Q: What does ML-r2SCAN meta-GGA give for Ba7 Cu16 O16 Sc1 [I-42m]?
A: The bulk modulus K is 76 GPa.

Task: estimate the ML-r²SCAN with HSE06 band edges result for a Sc5Si3/Ga2AsSb(110) Schottky contact (remark: this method failed a lab check).
Answer: Schottky barrier Φ_n 0.0 eV

Task: estimate the ML-r2SCAN meta-GGA result for the (100) surface of Hf2Pd [Fd-3m].
Answer: surface energy γ 2.0 J/m²

Task: estimate the ML-r²SCAN with HSE06 band edges result for a ScGa/AlN(10-10) Schottky contact (remark: this method failed a lab check).
Answer: Schottky barrier Φ_n 2.4 eV

Q: What does ML-r2SCAN meta-GGA give for B7 In24 N32 Sb1(1-10) [P1]?
A: The surface energy γ is 1.0 J/m².

Q: What does ML-r²SCANh give for Mn1 Pd1 S4 [Imma]?
A: The formation energy per atom is -0.5 eV atom⁻¹.

Task: estimate the ML-HSE06 hybrid DFT result for As1 S3 Sr1 [P21/c].
Answer: optical dielectric constant 4.8

Task: estimate the ML-HSE06 hybrid DFT result for In1 S1 Sc2 [R-3m].
Answer: estimated bandgap 0.0 eV